Estimates, from a fitted model

Columns: ML-estimated melting point [K]; ML-estimated volume per atom [Å³/atom]; ML-estimated bulk modulus B [GPa]; ML-estimated heat of formation [eV/atom]
LaCo2 = 1274 16.89 95 -0.10
indium(III) chloride = 681 26.5 13.4 -1.40
K3LaCl6 = 939 32.2 17.4 -2.43
DyNiN2 = 1787 11.59 162 -0.95
CeSi3 = 1719 18.33 93 -0.54
Rb1.8Cs0.2TeBr6 = 964 35.2 14.7 -1.17
Ba2Mg4CoRu = 866 25.4 37.3 -0.07
Dy2Ta2ZnSeO8 = 1782 13.62 140 -3.08
V5Ga2 = 1640 14.14 153 -0.24
Mn2SbI3O2 = 966 26.7 24.2 -1.08
GdIn2.85Ge0.15 = 1283 24.5 62 -0.51
Rb2Zr3Cr6S10Se6 = 1548 21.5 48.3 -1.25
TeSbHgI3 = 614 37.8 17.6 -0.30
Ir0.67S0.1Se1.9 = 1329 19.62 98 -0.39
K3YSe3 = 1241 32.9 24.5 -1.69
NdHI = 1287 24.9 31.3 -1.24
SbSCl = 638 25.1 24.3 -0.62
CaF4K2 = 1226 17.63 40.2 -3.52
Pt3Ag4 = 1415 15.92 170 -0.02
Rb8PbO6 = 985 22.9 33.9 -1.36
P5O3 = 693 18.46 16.6 -1.01
Ba2Al3 = 1131 29.7 34.8 -0.28
YbGePd2N3 = 1472 13.00 161 -0.49
Cd3In6Ni2Te3O20 = 1432 12.94 122 -1.52
MgB2I8 = 455 37.7 10.7 -0.38
CoBi0.04Sb1.96O6 = 1677 11.30 183 -1.58
In2Ge = 440 24.7 48.0 0.00
YbGaO3 (R-3c) = 2153 10.83 198 -3.03
manganese diantimonide = 991 22.7 49.2 -0.13
Ag2CdSiS4 (I-4) = 1205 21.9 62 -0.57
Al3Rh = 1599 15.03 138 -0.67
Ge0.71Sn0.29 = 788 25.7 66 0.03